Output of a DFT surrogate for possibly hypothetical materials (not first-principles results)

With ML-r²SCAN with HSE06 band edges, we obtain for Hf3Rh5 on Si(111), with segregated S (remark: this method failed a lab check) an n-type Schottky barrier of 0.52 eV.